ML-r2SCAN+U predicts that NaW6CCl18 (P1) has a mean electron effective mass of 22 m_e.
an ML model of an optimally tuned hybrid with spin-orbit coupling predicts that H9C11N4F3 (C2/c, monoclinic) has a predicted band gap of 6.0 eV.
ML-r2SCAN+rVV10 gives La3Rh2Ge3 (Cmcm, orthorhombic) a plasma frequency of 2.4 eV.
ML-r2SCAN+U predicts that the (001) surface of Gd2Fe3O8 (P-1) (from the bulk band edges) has an ionization energy of 5.6 eV.
ML-r2SCAN with HSE06's shift gives amorphous Ca65Mo20Si15 oxide (remark: a learned potential made the glass; this method failed a lab check) a predicted Tauc gap of 4.3 eV.
ML-r2SCAN+D3 predicts that amorphous GeAsTe (atomic ratio Ge:As:Te = 22:33:45) (remark: a learned potential made the glass) has a predicted gap without tail states of 1.0 eV.
ML-r2SCAN+rVV10 with HSE06 band edges gives the cubic YB12(110)/orthorhombic LiC(101) interface (remark: this method failed a lab check) an electron barrier of 0.9 eV.
ML-DFT-r2SCAN gives Bi2PF2 (P-3m1) a bulk modulus of 46 GPa.